Rough figures, taken from calculations and perturbed at random

1. zinc-blende SiGe (space group F-43m), vacancy-carbon pair (VSi–CSi), ordered arrangement of the alloy atoms: approximate HSE06 (remark: C_Si–v_Si(-2) can rearrange into a lower defect; C_Si–v_Si can rearrange into a lower defect; C_Si(0) can rearrange into a lower defect) binding energy (positive if they attract) (C_Si(0) + v_Si(-2) → C_Si–v_Si(-2)) 0.74 eV
2. 4H-carborundum, scandium-magnesium pair (ScSi–MgSi): approximate HSE06 binding energy (positive if they attract) (Fermi level at mid-gap) -0.53 eV
3. α-germanium, hydrogen-gallium pair (H_i–Ga_Ge): approximate HSE06 binding energy (positive if they attract) (Ga_Ge(-1) + H_i(+1) → Ga_Ge–H_i(0)) 0.55 eV
4. HfZrO4 (space group Pc), interstitial O next to interstitial O, an ordered alloy: approximate HSE06 (remark: the host may rearrange around O_i(+2)) binding energy (positive if they attract) (O_i(0) + O_i(+2) → O_i–O_i(+2)) 0.82 eV
5. wurtzite zinc monoxide, vacancy-copper pair (VO–CuZn): approximate HSE06 binding energy (positive if they attract) (Cu_Zn(0) + v_O(+1) → Cu_Zn–v_O(+1)) 1.32 eV
6. HfO2 (space group Pca21), Si on Hf's site next to a vacancy of O: approximate HSE06 binding energy (positive if they attract) (Si_Hf(0) + v_O(0) → Si_Hf–v_O(0)) 0.41 eV
7. wurtzite aluminium nitride (space group P63mc), zirconium-magnesium pair (ZrAl–MgAl): approximate HSE06 binding energy (positive if they attract) (Mg_Al(-1) + Zr_Al(0) → Mg_Al–Zr_Al(-1)) 0.2 eV
8. sinoite (disilicon dinitride oxide), hydrogen-oxygen pair (H_i–O_N): approximate HSE06 binding energy (positive if they attract) (between neutral defects) 4.46 eV
9. 2H-tungsten(IV) selenide, phosphorus-niobium pair (PSe–NbW): approximate HSE06 binding energy (positive if they attract) (Fermi level at mid-gap) -0.54 eV
10. alpha-quartz silicon(IV) oxide, zirconium-zirconium pair (ZrSi–ZrSi): approximate HSE06 binding energy (positive if they attract) (Zr_Si(-1) + Zr_Si(0) → Zr_Si–Zr_Si(-1)) 0.24 eV
11. bixbyite In2O3 (space group Ia-3), Sn on In's site next to W on In's site: approximate HSE06 binding energy (positive if they attract) (Sn_In(+1) + W_In(+3) + e⁻ → Sn_In–W_In(+3)) -0.72 eV
12. cubic cadmium(II) telluride, hydrogen-vacancy pair (H_i–Vac_Te): approximate HSE06 binding energy (positive if they attract) (Fermi level at mid-gap) 0.96 eV
13. zinc-blende gallium monophosphide, zinc-zinc pair (ZnGa–ZnGa): approximate HSE06 binding energy (positive if they attract) (Fermi level at the valence band's top) 0.08 eV
14. beta-gallium sesquioxide, indium-hafnium pair (InGa–HfGa): approximate HSE06 binding energy (positive if they attract) (Hf_Ga(+1) + In_Ga(0) → Hf_Ga–In_Ga(+1)) -0.48 eV
15. wurtzite GaN (space group P63mc), C on Ga's site next to In on Ga's site: approximate HSE06 binding energy (positive if they attract) (between neutral defects) 0.35 eV
16. InGaZnO4 (space group P2/m), Li on Zn's site next to Zn on Ga's site, an ordered alloy: approximate HSE06 binding energy (positive if they attract) (Li_Zn(-1) + Zn_Ga(-1) → Li_Zn–Zn_Ga(-2)) 0.19 eV
17. alpha-aluminum(III) oxide, silicon-magnesium pair (SiAl–MgAl): approximate HSE06 binding energy (positive if they attract) (Fermi level at mid-gap) 0.88 eV
18. cubic C (carbon) (space group Fd-3m), carbon-nitrogen pair (C_i–N_C): approximate HSE06 binding energy (positive if they attract) (between neutral defects) 6.06 eV